Values estimated by a neural network for real and hypothetical materials:

According to ML-r²SCAN, Fe5Co4Pd6Pt6Rh4 (P-4m2) has a plasma energy ħω_p of 4.47 eV.